bilayer of LiBrO3 by ML-r2SCAN+rVV10 (remark: this method failed a lab check) → work of separation 0.334 J/m²
bilayer TaCo2Te2 by ML-r2SCAN+rVV10 (remark: this method failed a lab check) → work of separation 0.378 J/m²
bilayer of WSe2 by ML-r2SCAN+rVV10 (remark: this method failed a lab check) → work of separation 0.350 J/m²
bilayer of ZrVTe4 by ML-r2SCAN+rVV10 (remark: this method failed a lab check) → work of separation 0.354 J/m²